{"formula": "amorphous Fe69B19Si12", "xc": "ML-r2SCAN", "remark": "a learned potential made the glass", "mass density [g cm⁻³]": 6.93}
{"formula": "bilayer PdS2", "xc": "ML-r2SCAN+rVV10", "remark": "this method failed a lab check", "reversible work of separation per unit interface area [J/m^2]": 0.400}